Estimated by a model fitted to DFT

Task: estimate the ML-r²SCAN+rVV10 result for copper zinc germanium sulfide (110) [I-42m] on top of hafnium oxide (210) [Pca2_1].
Answer: work of separation 0.78 J/m²

Task: estimate the ML-r²SCAN+rVV10 result for trigonal PtSe$_2$ (0001) deposited on cubic Pd$_3$Sn (111).
Answer: work of separation 1.13 J/m²

Q: What does ML-r²SCAN+rVV10 give for cubic DyH$_2$ (110) deposited on cubic HfMo$_2$ (100)?
A: The work of separation is 2.89 J/m².

Q: What does ML-r²SCAN+rVV10 give for hexagonal GaS (0001) deposited on cubic SrO (100)?
A: The work of separation is 0.32 J/m².

Task: estimate the ML-r²SCAN+rVV10 result for Pnma Cr3C(001) on R-3m NaHF2(01-12) (remark: this method failed a lab check: work of separation).
Answer: work of separation 0.96 J/m²

Task: estimate the ML-r²SCAN+rVV10 result for Pm-3m Cu3Au(100) on Pm-3m BaSnO3(100) (remark: this method failed a lab check: work of separation).
Answer: work of separation 1.92 J/m²

Q: What does ML-r²SCAN+rVV10 give for tetragonal GeO$_2$ (110) deposited on rhombohedral CsGeI$_3$ (11$\bar{2}$0)?
A: The work of separation is 0.4 J/m².

Task: estimate the ML-r²SCAN+rVV10 result for hexagonal AlB$_2$ (10$\bar{1}$2) deposited on cubic HoTe (100).
Answer: work of separation 1.72 J/m²

Task: estimate the ML-r²SCAN+rVV10 result for rhombohedral MgPdF$_6$ (0001) deposited on rhombohedral RbTbSe$_2$ (10$\bar{1}$4).
Answer: work of separation 1.27 J/m²

Task: estimate the ML-r²SCAN+rVV10 result for rhombohedral HgIn (01$\bar{1}$2) deposited on cubic Fe$_3$Al (111).
Answer: work of separation 2.34 J/m²

Task: estimate the ML-r²SCAN+rVV10 result for I4/mcm Zr2Ni(110) on Fm-3m SrF2(111) (remark: this method failed a lab check: work of separation).
Answer: work of separation 0.95 J/m²

Task: estimate the ML-r²SCAN+rVV10 result for Im-3m Ta(100) on Pm-3m VRh3(111).
Answer: work of separation 5 J/m²

Q: What does ML-r²SCAN+rVV10 give for rhombohedral BaTiF$_6$ (01$\bar{1}$2) deposited on hexagonal BaAgP (10$\bar{1}$2)?
A: The work of separation is 0.72 J/m².

Q: What does ML-r²SCAN+rVV10 give for hexagonal Hf (10$\bar{1}$1) deposited on tetragonal InGaAs$_2$ (100) [zincblende (110)] (remark: this method failed a lab check: work of separation)?
A: The work of separation is 2.58 J/m².

Task: estimate the ML-r²SCAN+rVV10 result for cubic PbS (100) deposited on cubic Ag$_2$O (100).
Answer: work of separation 1.32 J/m²

Task: estimate the ML-r²SCAN+rVV10 result for cubic Ra (110) deposited on hexagonal Ti$_5$Si$_3$ (10$\bar{1}$0).
Answer: work of separation 1.76 J/m²